Calculated results with some random noise added

{"formula": "polar orthorhombic HfO2", "case": "Al substituting for Hf paired with a Ti atom occupying a Hf site", "xc": "approximate HSE06", "fixed-charge binding energy for Al_Hf(-1) + Ti_Hf(0) → Al_Hf–Ti_Hf(-1) [eV]": 0.46}